Neural-network predictions for possibly hypothetical materials (not first-principles results)

At the ML-r2SCAN+rVV10 level, a Pnma IrGe (011)/I-42d AgInS2 (110) junction (remark: this method failed a lab check) shows a work of separation (WoS) of 1.24 J m⁻².

According to ML-r2SCAN+rVV10, R3m GeTe(11-20) on Fm-3m BaO(100) (remark: this method failed a lab check) has a work of separation (WoS) of 0.54 J m⁻².

At the ML-r2SCAN+rVV10 level, a Fd-3m SrPd2 (111)/P63/mmc AuSn (0001) junction (remark: this method failed a lab check) shows a work of separation (WoS) of 2.38 J m⁻².

At the ML-r2SCAN+rVV10 level, a P-3m1 Ta2C (0001)/P42/mnm TiO2 (110) junction, coincidence cell 3 (remark: this method failed a lab check) shows a work of separation (WoS) of 2.55 J m⁻².

At the ML-r2SCAN+rVV10 level, a P-4m2 Si3Ge (110) [diamond structure (100)]/Fm-3m LiCl (100) junction (remark: this method failed a lab check) shows a work of separation (WoS) of 0.30 J m⁻².

At the ML-r2SCAN+rVV10 level, an I4/mcm BaTe2 (101)/Fm-3m MgO (100) junction (remark: this method failed a lab check) shows a work of separation (WoS) of 0.42 J m⁻².

According to ML-r2SCAN+rVV10, a Pm-3m RuAl (111)/C2/m Al2O3 (100) junction (remark: this method failed a lab check) has a work of separation (WoS) of 1.16 J m⁻².

According to ML-r2SCAN+rVV10, an Ibam Ba2ZnBi2 (010)/Pm-3m BaSnO3 (100) junction (remark: this method failed a lab check) has a work of separation (WoS) of 1.48 J m⁻².

According to ML-r2SCAN+rVV10, a P4/nmm SnO (001)/C2/c BiVO4 (010) junction (remark: this method failed a lab check) has a work of separation (WoS) of 0.46 J m⁻².

According to ML-r2SCAN+rVV10, a Pm-3m CoAl (110)/R-3m CuCrO2 (1-102) junction (remark: this method failed a lab check) has a work of separation (WoS) of 1.78 J m⁻².

At the ML-r2SCAN+rVV10 level, Fm-3m Rh(100) on I41/amd YPO4(110) (remark: this method failed a lab check) shows a work of separation (WoS) of 1.02 J m⁻².

According to ML-r2SCAN+rVV10, P21/m PbTi3O7(100) on R-3 CaSnF6(11-20), fit 2 (remark: this method failed a lab check) has a work of separation (WoS) of 0.63 J m⁻².

According to ML-r2SCAN+rVV10, a Fm-3m Ag (100)/F-43m SiC (110) junction (remark: this method failed a lab check) has a work of separation (WoS) of 1.86 J m⁻².

According to ML-r2SCAN+rVV10, Fm-3m NaCl(110) on I-42d ZnGeAs2(110) (remark: this method failed a lab check) has a work of separation (WoS) of 0.54 J m⁻².

According to ML-r2SCAN+rVV10, P42/nmc ZrO2(001) on C2/c CaGa4O7(20-1) (remark: this method failed a lab check) has a work of separation (WoS) of 1.69 J m⁻².

At the ML-r2SCAN+rVV10 level, a P63/mmc Hf (0001)/P6/mmm YSi2 (10-11) junction (remark: this method failed a lab check) shows a work of separation (WoS) of 3.32 J m⁻².